AuRh2Se4 (space group Fd-3m, #227); ML-r2SCAN meta-GGA; incompressibility 101 GPa
R-3m RbHoO2(10-11) on Pnma Sb2S3(100); ML-r2SCAN+rVV10 with HSE06 band edges (remark: 4f levels left out); valence band offset E_v(RbHoO2) − E_v(Sb2S3) -1.16 eV
AlAs0.875Sb0.125/In0.875Al0.125P on GaAs(001); ML-HSE06 + spin-orbit coupling (remark: this method failed a lab check); valence band offset E_v(AlAs0.875Sb0.125) − E_v(In0.875Al0.125P) 0.17 eV
TbNi4Sb (space group P-6m2, #187); ML-r2SCAN meta-GGA; incompressibility 146 GPa
ScZnNiSbO6 (space group C2/c, #15), substitutional fluorine impurity at the oxygen site (FO); ML-r2SCAN with HSE06 band edges (remark: further charges may be stable); (0/-) acceptor level above the valence band 3.51 eV
Bi2InO4F (space group I-4m2, #119); ML-r2SCAN meta-GGA; formation energy from the elements -1.63 eV/atom
interface between CaAu and amorphous ZrO2, with 7 O/nm² at the interface; ML-r2SCAN meta-GGA (remark: a learned potential made the glass; this method failed a lab check); gate electrode EWF 3.94 eV
AsP3S6 (space group P-1, #2); ML-HSE06+D3; predicted VBM–CBM gap 2.96 eV
Au with Ir in solid solution (400 K); ML-r2SCAN meta-GGA; grain-boundary segregation free energy ΔG_seg -0.07 eV
Mg0.125Cd0.1875Zn0.6875O/AlGaN (37.5% Al) heterostructure on Al0.1875Ga0.8125N(0001); ML-HSE06 + spin-orbit coupling (remark: this method failed a lab check); conduction band offset E_c(Al0.375Ga0.625N) − E_c(Mg0.125Cd0.1875Zn0.6875O) 1.09 eV
PbCr2O4 (space group Ama2, #40); ML-r2SCAN meta-GGA (remark: without LO-TO splitting); highest phonon wavenumber at q = 0 (without LO–TO splitting) 704 cm⁻¹
Mg3ZnTe4 (space group P-43m); ML-r2SCAN meta-GGA; average electron effective mass 0.204 m_e
ADP (space group I-42d, #122); ML-r2SCAN, without spin-orbit coupling, over all directions; average electron effective mass 0.53 m_e
In0.5Al0.125Ga0.375As/Al0.5625Ga0.4375Sb on AlAs0.125Sb0.875(001); ML-HSE06 + spin-orbit coupling (remark: this method failed a lab check); valence band offset E_v(In0.5Al0.125Ga0.375As) − E_v(Al0.5625Ga0.4375Sb) -0.27 eV
BaLaNiCuGe2N2 (space group Pmm2, #25); ML-DFT (PBEsol); rigidity modulus 49 GPa
glassy HfO2-Al2O3-Sc2O3 (21.6 mol% Al2O3 and 13.5 mol% Sc2O3, balance HfO2); ML-r2SCAN+rVV10 (remark: a learned potential made the glass); ΔE_form -3.61 eV/atom
interface between Hf3Ti and amorphous ZrO2, with 7 O/nm² at the interface; ML-r2SCAN meta-GGA (remark: a learned potential made the glass); unrelaxed work of separation 3.42 J m⁻²
In0.375Ga0.625As0.8125Sb0.1875/InAlAs (6.25% In) heterostructure on In0.375Ga0.625As(001); ML-HSE06 + spin-orbit coupling (remark: this method failed a lab check); valence band offset E_v(In0.375Ga0.625As0.8125Sb0.1875) − E_v(In0.0625Al0.9375As) 0.71 eV
glassy P2O5-ZnO-Al2O3-CaO (29.4 mol% ZnO, 23.5 mol% CaO and 13.2 mol% Al2O3, balance P2O5); ML-r2SCAN+rVV10 (remark: a learned potential made the glass); mass density ρ_m 3.11 g cm⁻³
HfNiPtIr (space group Pmmm); ML-r2SCAN meta-GGA; predicted VBM–CBM gap 0.00 eV
Ti12Mo16C19 (space group R3m, #160), (10-14) facet; ML-r2SCAN meta-GGA; γ_surf 2.56 J m⁻²
Ra3La4O12 (space group P4/mmm, #123); ML-r2SCAN meta-GGA; incompressibility 101 GPa
amorphous Al34Y34Hf32 oxide; ML-r2SCAN with HSE06's shift (remark: a learned potential made the glass; this method failed a lab check); predicted band gap energy by the Tauc method 5.70 eV
Pt with Sc in solid solution (550 K); ML-r2SCAN meta-GGA; grain-boundary segregation free energy ΔG_seg -0.17 eV
BaCa8Al4Ir2 (space group I422, #97); ML-r2SCAN meta-GGA; predicted VBM–CBM gap 0.00 eV
Sc5InN4 (space group R-3m, #166), neutral vacancy on the scandium sublattice (VSc), under scandium-rich conditions; ML-r2SCAN meta-GGA; defect formation enthalpy ΔH_f 3.75 eV
LiRuO3 (space group R3c), (0001) surface, from the bulk band edges; ML-r2SCAN+U; IP 6.04 eV
GaBeNi4 (space group Cmcm), (110) surface; ML-r2SCAN+rVV10; work function Φ 4.71 eV
monoclinic Ca3V2O8(100) covered by ε-GaSe(0001); ML-r2SCAN+rVV10 (remark: this method failed a lab check); separation work 0.30 J m⁻²
Fm-3m KCl(100) on Im-3m V(110); ML-r2SCAN+rVV10 (remark: this method failed a lab check); separation work 0.76 J m⁻²
Co in hcp Co at 850 K; ML-r2SCAN meta-GGA; grain-boundary segregation free energy ΔG_seg -0.10 eV
Ce3Te2S4 (space group P4/nmm); ML-r2SCAN+rVV10; predicted VBM–CBM gap 0.00 eV